# Output of a DFT surrogate for possibly hypothetical materials (not simulated directly)

1. La3Ta3H18S26N2 (P21): ML-r²SCAN+rVV10 shifted to the HSE06 gap refractive index at 589 nm 2.31